ML-r²SCAN gives Y3Ni2Sn2Se5 [P4mm, tetragonal] an E_form of -1.28 eV per atom.
ML-r²SCAN gives a dilute S impurity in face-centered cubic Pt a dissolution energy from the elemental solute of 1.76 eV.
ML-HSE predicts that MgSeO4 [P2/c, monoclinic] has a low-frequency dielectric constant of 9.9.
ML-r²SCAN gives Ho3Cu6Sn5 [Immm] a ρ(300 K) of 29.6 μΩ-cm.
ML-r2SCAN+rVV10 with HSE06 band edges gives rock-salt LiF(100) on top of monoclinic YTaO4(001) a valence band offset ΔEv (positive if lower in YTaO4) of -2.10 eV.
ML-r²SCAN gives the (001) surface of MnZn4In3Au8 [I-42m] a H adsorption energy (r2SCAN) of 0.20 eV.
ML-r²SCAN gives Ti2AlRh [C2/m, monoclinic] a compression modulus of 149 GPa.
ML-r2SCAN+rVV10 with HSE06 band edges gives the O_S defect in ZrS3 [P21/m, monoclinic] (remark: further charges may be stable) a (0/-) thermodynamic transition level above the valence band edge of 1.98 eV.
ML-r2SCAN+rVV10 predicts that tetragonal Cu2CdSiTe4(110) on top of tetragonal CuInSe2(110) (remark: this method failed a lab check) has an interfacial work of separation of 0.55 J/m2.
ML-r²SCAN predicts that the (010) facet of Cu2CSe3 [P-1, triclinic] has a Cl adsorption energy (r2SCAN) of 0.11 eV.
ML-r2SCAN, quasi-harmonic to first order predicts that MgSbO3 [Pm, monoclinic] has a direction-averaged linear expansion coefficient αL(300 K) computed with the r2SCAN functional of 7.5 ppm/K.
ML-r2SCAN+rVV10 with HSE06 band edges gives hexagonal MoS2(0001) on top of hexagonal CdSe(11-20), lattice match 4 a valence band offset ΔEv (positive if lower in CdSe) of 0.37 eV.